Learned estimates of DFT results for materials that may not exist (not calculations).

ML-r²SCAN, quasi-harmonic to first order gives hexagonal Ba2PdAuP2 [P-6m2, No. 187] a mean linear thermal expansion at 300 K by r2SCAN of 13.3 10⁻⁶/K.
ML-r²SCAN, quasi-harmonic to first order gives Cu10Fe11Al5 [P4/mmm] a mean linear thermal expansion at 300 K by r2SCAN of 13.3 10⁻⁶/K.
ML-r²SCAN, quasi-harmonic to first order predicts that tetragonal Zr2HfN3 [I4/mmm, No. 139] has a mean linear thermal expansion at 300 K by r2SCAN of 6.8 10⁻⁶/K.
ML-r²SCAN predicts that rhombohedral BaPr3Cu4 [R-3m, No. 166] has a mean linear thermal expansion at 300 K of 15.6 ppm/K.
ML-r²SCAN, quasi-harmonic to first order predicts that orthorhombic AgSiS [Pca21, No. 29] has a mean linear thermal expansion at 300 K by r2SCAN of 12.1 10⁻⁶/K.
ML-r²SCAN gives orthorhombic TiGe [Pnma, No. 62] a mean linear thermal expansion at 300 K of 10.0 ppm/K.
ML-r²SCAN, quasi-harmonic to first order gives orthorhombic Mo8Ir7RhC8 [Cmmm, No. 65] a mean linear thermal expansion at 300 K by r2SCAN of 5.8 10⁻⁶/K.
ML-r²SCAN gives CdTlAs [C2/m] a mean linear thermal expansion at 300 K of 19.1 ppm/K.
ML-r²SCAN, quasi-harmonic to first order gives orthorhombic UFeSc2 [Cmcm, No. 63] a mean linear thermal expansion at 300 K by r2SCAN of 10.3 10⁻⁶/K.
ML-r²SCAN gives monoclinic Sr6As2PN [P21/c, No. 14] a mean linear thermal expansion at 300 K of 12.2 ppm/K.
ML-r²SCAN, quasi-harmonic to first order predicts that orthorhombic CaPdFe2O6 [Cmmm, No. 65] has a mean linear thermal expansion at 300 K by r2SCAN of 8.3 10⁻⁶/K.
ML-r²SCAN+rVV10, quasi-harmonic to first order gives In16SbAs15 [I-43m] a mean linear thermal expansion at 300 K by r2SCAN of 5.0 10⁻⁶/K.
ML-r²SCAN, quasi-harmonic to first order predicts that PtSn2O6 [P42/mnm] has a mean linear thermal expansion at 300 K by r2SCAN of 3.2 10⁻⁶/K.
ML-r²SCAN, quasi-harmonic to first order predicts that cubic EuTc(PO4)2 [F-43m, No. 216] has a mean linear thermal expansion at 300 K by r2SCAN of 3.5 10⁻⁶/K.
ML-r²SCAN, quasi-harmonic to first order predicts that BaPt2Si [Pnma] has a mean linear thermal expansion at 300 K by r2SCAN of 12.9 10⁻⁶/K.
ML-r²SCAN, quasi-harmonic to first order gives monoclinic Mg17AgAl11 [Cm, No. 8] a mean linear thermal expansion at 300 K by r2SCAN of 18.3 10⁻⁶/K.
ML-r²SCAN gives rhombohedral La2O3 [R-3, No. 148] a mean linear thermal expansion at 300 K of 7.7 ppm/K.
ML-r²SCAN gives tetragonal MgTa2O6 [P42/mnm, No. 136] a mean linear thermal expansion at 300 K of 6.2 ppm/K.
ML-r²SCAN predicts that orthorhombic W3Au2 [Pnma, No. 62] has a mean linear thermal expansion at 300 K of 8.1 ppm/K.
ML-r²SCAN, quasi-harmonic to first order predicts that Na5C4 [Fm-3m] has a mean linear thermal expansion at 300 K by r2SCAN of 30.6 10⁻⁶/K.
ML-r²SCAN, quasi-harmonic to first order gives Ga7Ge2 [F-43m] a mean linear thermal expansion at 300 K by r2SCAN of 18.1 10⁻⁶/K.
ML-r²SCAN, quasi-harmonic to first order predicts that Ni2B [I4/mcm] has a mean linear thermal expansion at 300 K by r2SCAN of 10.0 10⁻⁶/K.
ML-r²SCAN, quasi-harmonic to first order predicts that monoclinic LiYP [P21/m, No. 11] has a mean linear thermal expansion at 300 K by r2SCAN of 14.1 10⁻⁶/K.
ML-r²SCAN, quasi-harmonic to first order gives hexagonal Hf4CoGe [P-6m2, No. 187] a mean linear thermal expansion at 300 K by r2SCAN of 8.7 10⁻⁶/K.
ML-r²SCAN, quasi-harmonic to first order gives hexagonal Sc20Ti5Sb8N12 [P-6m2, No. 187] a mean linear thermal expansion at 300 K by r2SCAN of 9.7 10⁻⁶/K.
ML-r²SCAN+rVV10 predicts that rhombohedral LiSbTe2 [R-3m, No. 166] has a mean linear thermal expansion at 300 K of 27.2 ppm/K.
ML-r²SCAN, quasi-harmonic to first order gives TiNiSb [F-43m] a mean linear thermal expansion at 300 K by r2SCAN of 10.7 10⁻⁶/K.
ML-r²SCAN, quasi-harmonic to first order gives Zn3Ga3Ag2AuS9 [C2/m] a mean linear thermal expansion at 300 K by r2SCAN of 8.2 10⁻⁶/K.
ML-r²SCAN predicts that orthorhombic Ni8P2S [Ibam, No. 72] has a mean linear thermal expansion at 300 K of 12.5 ppm/K.
ML-r²SCAN+rVV10, quasi-harmonic to first order gives trigonal Mn2PdBi2 [P3m1, No. 156] a mean linear thermal expansion at 300 K by r2SCAN of 15.2 10⁻⁶/K.
ML-r²SCAN, quasi-harmonic to first order gives orthorhombic YMgZr [Pmmn, No. 59] a mean linear thermal expansion at 300 K by r2SCAN of 11.3 10⁻⁶/K.
ML-r²SCAN gives ZnZrN [I4/mmm] a mean linear thermal expansion at 300 K of 9.9 ppm/K.